* NdSc3(BO3)4 (space group C2/c), at 300 K: ML-r²SCAN % of heat-carrying phonon scattering from 4ph processes 17.7
* Au3Cu3P2S8 (space group P1), Mn on Au's site: ML-r2SCAN, against HSE06's band edges depth of the defect's deepest level from the nearer band edge 0.62 eV
* SnZnLi2Se2S2 (space group #2): ML-r²SCAN phonon band centre 206 cm⁻¹
* AlHgY3O7 (space group #173): ML-r2SCAN+rVV10 longitudinal sound velocity v_L 5.66 km s⁻¹